These calculated values have been blurred a little, so none is exact.

Within approximate r2SCAN+rVV10 with HSE06 band edges, the conduction offset (film less substrate) for the RbH(100) (Fm-3m)/GeO2(100) (P42/mnm) heterointerface comes to about 3.75 eV.
For a system consisting of the Ta3N5(001) (Cmcm)/ZrSe2(0001) (P-3m1) heterointerface, the approximate r2SCAN+rVV10 with HSE06 band edges conduction offset (film less substrate) is about 1.63 eV.
The conduction offset (film less substrate) that approximate r2SCAN+rVV10 with HSE06 band edges assigns to the RbLaO2(10-14) (R-3m)/SiC(110) (F-43m) heterointerface is about 2.57 eV.
Approximate r2SCAN+rVV10 with HSE06 band edges predicts the conduction offset (film less substrate) for the MgTi2O5(023) (Cmcm)/Ta3N5(023) (Cmcm) heterointerface to be about 0.27 eV.
In this work, the conduction offset (film less substrate) for the HfS3(001) (P21/m)/V2MoO8(010) (Cmm2) heterointerface at the approximate r2SCAN+rVV10 with HSE06 band edges level is 0.58 eV.
Question: For the In4Sn3O12(001) (P-1)/BeO2H2(101) (P212121) heterointerface, what is the conduction offset (film less substrate) in approximate r2SCAN+rVV10 with HSE06 band edges? Answer: about -4.32 eV.
This section concerns the SiC(110) (F-43m)/GeO2(110) (P42/mnm) heterointerface, whose conduction offset (film less substrate) in approximate r2SCAN+rVV10 with HSE06 band edges is about 0.14 eV.
Question: For the Sr3SiO5(101) (P4/ncc)/Cs2PtCl6(111) (Fm-3m) heterointerface, what is the conduction offset (film less substrate) in approximate r2SCAN+rVV10 with HSE06 band edges? Answer: 4.13 eV.
We consider the LaOS(110) (Cmce)/6H SiC(10-10) heterointerface, for which the approximate r2SCAN+rVV10 with HSE06 band edges conduction offset (film less substrate) is about -0.01 eV.
For reference, the approximate r2SCAN+rVV10 with HSE06 band edges conduction offset (film less substrate) for Pnma Ca2Si(001) on P21 Te2O5(100) is about 1.10 eV.
[approximate r2SCAN+rVV10 with HSE06 band edges] The conduction offset (film less substrate) for the SrCaSi(100) (Pnma)/BP(110) (F-43m) heterointerface is 0.09 eV.
The conduction offset (film less substrate) for R3m Ga3PO7(11-20) on Pmn21 AgCu2PS4(010), according to approximate r2SCAN+rVV10 with HSE06 band edges, is 0.45 eV.
With the approximate r2SCAN+rVV10 with HSE06 band edges functional, the conduction offset (film less substrate) for Fm-3m MgO(100) on I4/mmm K2HgO2(001) works out to about 2.24 eV.
Our approximate r2SCAN+rVV10 with HSE06 band edges estimate of the conduction offset (film less substrate) for Pca21 HfO2(110) on F-43m NbFeSb(110) is 1.02 eV.
